Machine-learning estimates, not calculations

4H-SiC (P63mc), Mn on C's site next to Zn on Si's site; ML-HSE06; complex binding energy for total charge +2: 2.95 eV
monoclinic HfO2, N_i-Ni_i complex; ML-estimated HSE06; energy released by the reaction N_i(+1) + Ni_i(+1) → N_i–Ni_i(+2): 0.4 eV
wurtzite GaN (P63mc), Hf on Ga's site next to Mg on Ga's site; estimated HSE06; binding energy (attraction positive) for Hf_Ga(+1) + Mg_Ga(-1) → Hf_Ga–Mg_Ga(0): 0.54 eV
Si-I, complex of the vanadium interstitial and the vanadium interstitial; ML-predicted HSE06; E_bind (vanadiumᵢ[0] + vanadiumᵢ[+] → (vanadiumᵢ–vanadiumᵢ)[+], energy released on pairing): 1.26 eV
zinc-blende GaAs (F-43m), nearest-neighbor pair of a Be interstitial and Zn substituting for Ga; ML-predicted HSE06; binding energy (attraction positive) for Zn_Ga(-1) + Be_i(+2) → Zn_Ga–Be_i(+1): 0.94 eV
β-Si3N4, Cd on Si's site next to Re on Si's site; surrogate HSE06; binding energy, neutral complex from neutral partners: 3.89 eV
beta-Ga2O3, Mg on Ga's site next to interstitial N; surrogate HSE06; reaction energy gain for Mg_Ga(-1) + N_i(-1) → Mg_Ga–N_i(-2): -0.22 eV
alpha-quartz GeO2 (P3121), carbon in place of one oxygen atom next to fluorine replacing an oxygen atom; ML-estimated HSE06; E_B (neutral): 2.63 eV